Predictions of a model fitted to DFT for materials that may not exist.

When Sc3MnCu4Pd3 (P-3m1) is calculated with ML-r2SCAN, the ρ(300 K) is 27 μΩ-cm.

We ran ML-r2SCAN on PaAgAsPt (I4/m) and found that its ρ(300 K) is 58 μΩ-cm.

When Sc4Y3Te (Cmmm) is calculated with ML-r2SCAN, the ρ(300 K) is 110 μΩ-cm.

When TiZn8Cr2 (Pnma) is calculated with ML-PBEsol + SOC, the ρ(300 K) is 76 μΩ-cm.